1. tetragonal Mn2Al2Ir2PtAu (I-4m2, No. 119): ML-r2SCAN meta-GGA bulk modulus 195 GPa
2. monoclinic BiNi2BP2O10 (P2_1/m, No. 11): ML-r2SCAN+U and HSE06 electronic permittivity 3.4
3. SrCd2As2 (P-3m1): ML-r2SCAN+rVV10 (remark: without LO-TO splitting) highest zone-center phonon frequency 173 cm⁻¹
4. β-Al0.75In0.5Ga0.75O3/β-Al0.5Ga1.5O3 heterojunction, (010) orientation, at the in-plane lattice constant of β-Al0.5In0.25Ga1.25O3: an ML model of a dielectric-dependent hybrid with spin–orbit coupling (remark: this method failed a lab check) electron barrier from the first layer into the second 0.5 eV
5. Si4N3 (R3m), (01-12) surface: an ML model of the study of adsorption in HSE06+D4 (starting from r2SCAN's structures) adsorption energy of H by HSE06+D4 -1.1 eV
6. trigonal Ca2SnSe3 (P-3m1, No. 164): ML-r2SCAN+rVV10 mean electron effective mass 0.4 electron masses
7. orthorhombic La2GaSi3 (Imm2, No. 44): ML-GGA-PBEsol resistivity at 300 K 31 μΩ cm
8. non-crystalline As36Ge22Se42: ML-r2SCAN+rVV10 (remark: a learned potential made the glass) formation energy -0.1 eV/atom